Neither calculated nor measured, every value below is a machine-learned model's estimate of what the named method would find. Some random noise has been added.

With exchange and correlation described by surrogate r2SCAN+rVV10, the separation energy per unit area (after relaxation, impurity kept on the side that minimizes the energy) for orthorhombic perovskite-type SrHfO$_{3}$ (001) covered first with B impurities at 3.2e14 cm⁻² and then with Rh (111) (remark: this method failed a lab check: a work of adhesion's change between two substrates) is 2.0 J/m^2.
Going by surrogate DFT-r2SCAN, the relaxed film-substrate work of separation for TiN (001)/rutile-type OsO$_{2}$ (110) with Cr at 0.20 monolayer coverage between film and substrate (remark: not checked against measurements) should be about 1.41 J/m^2.
What does surrogate r2SCAN+rVV10 give for the relaxed work of separation (cost per unit area of detaching the film, with the impurity on the more favourable face) of the RuAl (110)/orthorhombic perovskite-type LaScO$_{3}$ (001) stack with F at a coverage of 0.19 ML between the layers (remark: this method failed a lab check: a work of adhesion's change between two substrates)? about 1.90 J/m^2.
Entry for the Cu (111)/Ga$_{2}$O$_{3}$ (010) (β-gallia type) interface with O at an areal density of 13.1 nm^-2 (remark: not checked against measurements): surrogate DFT-r2SCAN work of separation = 0.9 J/m^2.
Surrogate DFT-r2SCAN | W (110) bonded to CuAl2-type Ta$_{2}$B (101) with S at 1/2 monolayer coverage in between (remark: not checked against measurements) | relaxed interfacial work of separation | 2.1 J/m^2
What does surrogate r2SCAN+rVV10 give for the relaxed separation energy per unit area of the Re (0001)/Si$_{3}$N$_{4}$ (0001) (β-silicon nitride type) stack with 10.0 atoms of B per square nanometre between the layers (remark: this method failed its lab check)? 3.4 J/m^2.
Using surrogate r2SCAN+rVV10, we find that the relaxed separation work for Al (001) on aluminium diboride-type MgB$_{2}$ (10$\bar{1}$1) with 1.5 atoms/nm² of F between them (remark: this method has passed no lab check, and failed one on pairs that react) is 2.2 J/m^2.
The surrogate DFT-r2SCAN value of the relaxed interfacial work of separation for Ta (110) on HfO$_{2}$ (101) (tetragonal zirconia type) with B at an areal density of 5.9 nm^-2 between them (remark: not checked against measurements) is 2.0 J/m^2.
Q: What is the surrogate DFT-r2SCAN separation energy per unit area (after relaxation, impurity kept on the side that minimizes the energy) for Au (111)/bixbyite-type Sc$_{2}$O$_{3}$ (110) with 13.2 Cl atoms per square nanometre between film and substrate (remark: not checked against measurements)? A: 0.49 J/m^2.
